Sn14H14CdCl2N2O4 (space group P-1, triclinic) | ML-r²SCAN+rVV10 shifted to the HSE06 gap | Abbe number 7.2
SiSn2F8 (space group P-4m2, tetragonal) | ML-r²SCAN+rVV10 shifted to the HSE06 gap | Abbe number 31.2
RbLi4Cl5 (space group C2/m) | ML-r²SCAN shifted to the HSE06 gap | Abbe number 54.5
Sr2MnP2O8 (space group P-1, triclinic) | ML-r²SCAN+U shifted to the HSE06 gap | Abbe number 67
Zn3Ac3RbCs2Se9 (space group Pcca, orthorhombic) | ML-r²SCAN+rVV10 shifted to the HSE06 gap | Abbe number 12.4
C12H10F3Np3O (space group P-1, triclinic) | ML-r²SCAN+rVV10 shifted to the HSE06 gap | Abbe number 16.2
ZnBa5Cl12 (space group C2/m, monoclinic) | ML-r²SCAN+rVV10 shifted to the HSE06 gap | Abbe number 46.0
ZrCo3O5 (space group P21/c, monoclinic) | ML-r²SCAN+U+rVV10 shifted to the HSE06 gap | Abbe number 21.3
CdSrGe2O6 (space group C2/c, monoclinic) | ML-r²SCAN shifted to the HSE06 gap | Abbe number 40.5
Pb2TeF8 (space group C2/m, monoclinic) | ML-r²SCAN shifted to the HSE06 gap | Abbe number 30.1
RaSrTi2O6 (space group P4/mmm) | ML-r²SCAN shifted to the HSE06 gap | Abbe number 16.1
Li5CsBr6 (space group C2/m, monoclinic) | ML-r²SCAN shifted to the HSE06 gap | Abbe number 38.3